crystal	space group	system	functional	result
orthorhombic SrCaCdAsN	Cmc2_1, No. 36	at 300 K	ML-r²SCAN	isotopically pure lattice thermal conductivity 2.9 W/(m K)
SrGdAgS3	C2/m	at 300 K	ML-r²SCAN	isotopically pure lattice thermal conductivity 1.3 W/(m K)
BaScBS4	P1	at 300 K	ML-r²SCAN+rVV10	isotopically pure lattice thermal conductivity 1.4 W/(m K)
K2AgSbS3	P213	temperature: 300	ML-r²SCAN+rVV10	mean lattice thermal conductivity with one isotope of each element at 300 K by the Boltzmann equation in r2SCAN 0.4 W/(m K)
orthorhombic CaMgSiO4	Pnma, No. 62	temperature: 300	ML-r²SCAN	mean lattice thermal conductivity with one isotope of each element at 300 K by the Boltzmann equation in r2SCAN 7 W/(m K)
tetragonal CuGaSnS4	I-4, No. 82	at 300 K	ML-r²SCAN	isotopically pure lattice thermal conductivity 9 W/(m K)
rhombohedral FrK2Ag3As2	R-3m, No. 166	at 300 K	ML-r²SCAN+rVV10	isotopically pure lattice thermal conductivity 0.9 W/(m K)
C12H11Cl2HgNO3	P-1	temperature: 300	ML-r²SCAN+rVV10	mean lattice thermal conductivity with one isotope of each element at 300 K by the Boltzmann equation in r2SCAN 1.0 W/(m K)
rhombohedral Li4PCl	R-3m, No. 166	at 300 K	ML-r²SCAN	isotopically pure lattice thermal conductivity 2.8 W/(m K)
triclinic Sr2Ti2TeSeO12	P-1, No. 2	at 300 K	ML-r²SCAN	isotopically pure lattice thermal conductivity 3 W/(m K)
tetragonal Li2Zn3Ge3O4P4	P-4, No. 81	temperature: 300	ML-r²SCAN	mean lattice thermal conductivity with one isotope of each element at 300 K by the Boltzmann equation in r2SCAN 13 W/(m K)
Hg2GeS4	P63mc	at 300 K	ML-r²SCAN	isotopically pure lattice thermal conductivity 0.7 W/(m K)
FeSrGaGeN4	I-4	temperature: 300	ML-r²SCAN	mean lattice thermal conductivity with one isotope of each element at 300 K by the Boltzmann equation in r2SCAN 11 W/(m K)
SrIn2(P2O7)2	P-1	at 300 K	ML-r²SCAN	isotopically pure lattice thermal conductivity 1.7 W/(m K)
orthorhombic BaSnSi3O9	Cmme, No. 67	at 300 K	ML-r²SCAN	isotopically pure lattice thermal conductivity 3 W/(m K)
Na2Mg2P3O9Cl	P213	at 300 K	ML-r²SCAN	isotopically pure lattice thermal conductivity 1.4 W/(m K)
wurtzite-stannite Cu2MgSiSe4	-	-	ML-r²SCAN	mean lattice thermal conductivity with one isotope of each element at 300 K by the Boltzmann equation in r2SCAN 4 W/(m K)
hexagonal Ge3As2Te6	P6_3mc, No. 186	at 300 K	ML-r²SCAN	isotopically pure lattice thermal conductivity 1.1 W/(m K)
monoclinic Y3NbTl2S10	C2, No. 5	at 300 K	ML-r²SCAN	isotopically pure lattice thermal conductivity 0.7 W/(m K)
monoclinic Ba6Zn4Ga2TeO16	P2_1/c, No. 14	temperature: 300	ML-r²SCAN	mean lattice thermal conductivity with one isotope of each element at 300 K by the Boltzmann equation in r2SCAN 1.4 W/(m K)
TaSiBO6	I41/amd	at 300 K	ML-r²SCAN	isotopically pure lattice thermal conductivity 33 W/(m K)
rhombohedral InBSe2	R-3m, No. 166	at 300 K	ML-r²SCAN	isotopically pure lattice thermal conductivity 0.7 W/(m K)
monoclinic KLiWO4	Cc, No. 9	-	ML-r²SCAN	mean lattice thermal conductivity with one isotope of each element at 300 K by the Boltzmann equation in r2SCAN 0.9 W/(m K)
monoclinic Cs2Ag2GeO4	Cc, No. 9	-	ML-r²SCAN	mean lattice thermal conductivity with one isotope of each element at 300 K by the Boltzmann equation in r2SCAN 0.6 W/(m K)